Values estimated by a neural network for real and hypothetical materials (not calculations).

When monoclinic Cu2MoO5 [C2/m] is calculated with ML-DFT (r2SCAN), the C11 is 120 GPa.

When orthorhombic Ba2HgSe3 [Pnma] is calculated with ML-r2SCAN+rVV10, the highest zone-center longitudinal optical phonon frequency is 186 cm⁻¹.